ScN in Fm$\bar{3}$m, platinum incorporated on the scandium sublattice | ML-DFT-HSE06 (remark: further charges may be stable) | (0/1-) defect level above the top of the valence band 0.78 eV
amorphous arsenic-tellurium-selenium (9 at.% As, 79 at.% Te and 12 at.% Se) | ML-r2SCAN+D3 (remark: a learned potential made the glass) | formation energy E$_f$ 0.11 eV per atom